## Gd1 O12 V3 Y2 (P-1), calculated at 300 K
ML-r2SCAN results
frequency ω at which the normalized cumulative κL reaches 50%: 57 cm⁻¹

## Mn1 O5 Se2 (Pbcn), calculated at 300 K
ML-r2SCAN+U results
frequency ω at which the normalized cumulative κL reaches 50%: 43 cm⁻¹